Estimates for ideal, clean interfaces

orthorhombic Ba₃GeO(010)/tetragonal WO₃(001) stack by ML-predicted r2SCAN+rVV10 -> work of separation 1.6 J m-2
Im-3m Cs(100) on I-42m V3S(110) by ML-predicted r2SCAN+rVV10 -> work of separation 0.8 J m-2